KRbTl2Cl8 [P21]; ML-r2SCAN+rVV10; electron density of states mass 0.72 m_e